Machine-learning estimates, not calculations

estimated HSE06 run on low quartz (silicon dioxide), (Zn(Si) + Te(O)) complex finished: complex binding energy for Te(O)[0] + Zn(Si)[-] -> (Te(O)–Zn(Si))[-] (positive if bound) = 3.01 eV
ML-estimated HSE06 run on InGaZnO4 (P2/m), As on Zn's site next to Y on Ga's site, an ordered alloy (remark: shallow levels aren't counted) finished: (3+/2+) CTL above the VBM = 1.68 eV
ML-predicted HSE06 run on wurtzite ZnO (P63mc), Cu on Zn's site next to K on Zn's site finished: complex binding energy for Cu(Zn)[0] + K(Zn)[-] -> (Cu(Zn)–K(Zn))[-] (positive if bound) = 0.19 eV
ML-HSE06 run on θ-aluminum oxide, (La(Al) + Ga(Al)) complex finished: complex binding energy for Ga(Al)[0] + La(Al)[0] -> (Ga(Al)–La(Al))[0] (positive if bound) = 0.03 eV
ML-predicted HSE06 run on monoclinic HfO2 (P21/c), Ba on Hf's site next to Te on O's site (remark: shallow levels aren't counted) finished: (4+/2+) CTL above the VBM = 1.47 eV
ML-HSE06 run on 4H-silicon carbide (P63mc), (S(C) + Cr(Si)) complex (remark: shallow levels aren't counted) finished: (+/0) CTL above the VBM = 2.58 eV
ML-predicted HSE06 run on wurtzite GaN (P63mc), I on N's site next to interstitial O finished: complex binding energy for I(N)[2+] + O(i)[2-] -> (I(N)–O(i))[0] (positive if bound) = 2.43 eV
ML-estimated HSE06 run on wurtzite AlN (P63mc), Fe on Al's site next to Fe on Al's site finished: complex binding energy for Fe(Al)[-] + Fe(Al)[-] -> (Fe(Al)–Fe(Al))[2-] (positive if bound) = -0.31 eV
ML-predicted HSE06 run on 2H-WSe2 (P63/mmc), Al on W's site next to interstitial O finished: complex binding energy for neutral pair from neutral constituents (positive if bound) = 0.75 eV
ML-estimated HSE06 run on zinc blende ZnSe, (V(Zn) + Sn(Zn)) complex finished: complex binding energy for Sn(Zn)[0] + V(Zn)[2-] -> (Sn(Zn)–V(Zn))[2-] (positive if bound) = 0.33 eV
ML-estimated HSE06 run on rutile stannic oxide, (P(O) + Mo(Sn)) complex finished: complex binding energy for Mo(Sn)[2+] + P(O)[+] -> (Mo(Sn)–P(O))[3+] (positive if bound) = -0.03 eV
ML-predicted r2SCAN run on titanium monocarbide (TiC) (Fm-3m), carbon-vacancy-assisted migration of carbon-site zinc, rock-salt finished: migration barrier = 4.5 eV
ML-HSE06 run on 2H-WS2 (P63/mmc), Re on W's site next to interstitial N finished: complex binding energy for Fermi level at the valence band maximum (positive if bound) = -0.18 eV
ML-predicted HSE06 run on monoclinic gallium(III) oxide, (N(i) + Li(i)) complex finished: complex binding energy for Fermi level in the middle of the gap (positive if bound) = 0 eV
estimated HSE06 run on zinc blende gallium(III) arsenide, (Mg(Ga) + Al(Ga)) complex finished: complex binding energy for Al(Ga)[0] + Mg(Ga)[-] -> (Al(Ga)–Mg(Ga))[-] (positive if bound) = -0.01 eV
surrogate HSE06 run on HZO (HfZrO4) (Pc), (Mn(i) + As(Hf)) complex, ordered alloy finished: complex binding energy for As(Hf)[-] + Mn(i)[0] -> (As(Hf)–Mn(i))[-] (positive if bound) = 0.98 eV